Surrogate-model predictions

## corundum alumina, diffusion of Al-site Mn via Al vacancies, q = +1
ML-predicted r2SCAN meta-GGA results
migration barrier: 2.94 eV

## rhombohedral lanthanum aluminate, interstitial Sb diffusion, q = +1
ML-estimated r2SCAN meta-GGA results
migration barrier: 1.11 eV

## bixbyite yttrium oxide, interstitial vanadium diffusion, q = 0
ML-estimated r2SCAN meta-GGA results
migration barrier: 1.71 eV

## tetragonal zirconia, interstitial Na diffusion, q = +1
estimated r2SCAN meta-GGA results
migration barrier: 1.98 eV

## diamond-cubic silicon, interstitial Pt diffusion, q = +2
ML-estimated HSE06 hybrid DFT results
migration barrier: 0.78 eV

## SiC [P63mc], Sn migration by the vacancy mechanism, 4H, on C's site, paired with a vacancy of C, charge 0
ML-r2SCAN meta-GGA results
migration barrier: 5.91 eV

## zinc-blende gallium phosphide, interstitial Ru diffusion, q = +1
ML-estimated r2SCAN meta-GGA results
migration barrier: 0.79 eV